Task: estimate the ML-HSE06 result for Na4CdBr6 (space group Cmcm, orthorhombic).
Answer: predicted band gap 4.30 eV

Task: estimate the ML-G0W0 with spin-orbit coupling result for Sc2AlCu3P2O11 (space group P-31c).
Answer: predicted band gap 3.72 eV

Task: estimate the ML-HSE06 result for MgAl4Hg4Te11 (space group R3m, rhombohedral).
Answer: predicted band gap 1.27 eV

Q: What does ML-HSE06 give for TlAlGa2P4 (space group I-4, tetragonal)?
A: The predicted band gap is 1.91 eV.

Q: What does ML-HSE06 give for RaMgSnF6 (space group P-31c, trigonal)?
A: The predicted band gap is 5.11 eV.

Task: estimate the ML model of an optimally tuned hybrid result for cobalt(II) fluoride (space group P6/mmm, hexagonal).
Answer: predicted band gap 5.92 eV

Task: estimate the ML-HSE06 result for C2H6NiO6 (space group P21/c).
Answer: predicted band gap 5.92 eV

Task: estimate the ML-HSE06 result for Th2SiS (space group R-3m, rhombohedral).
Answer: predicted band gap 0.00 eV

Task: estimate the ML-HSE06 result for LaMg2SnN (space group C2/m, monoclinic).
Answer: predicted band gap 0.00 eV

Task: estimate the ML-HSE06 result for Gd4Si2O7Se3 (space group I4_1/amd, tetragonal).
Answer: predicted band gap 3.07 eV

Q: What does ML-HSE06 give for Sc3InMo2WN10 (space group C2/c, monoclinic)?
A: The predicted band gap is 2.42 eV.

Task: estimate the ML-G0W0 with spin-orbit coupling result for K2Cd3GeAs4 (space group Ibam, orthorhombic).
Answer: predicted band gap 0.88 eV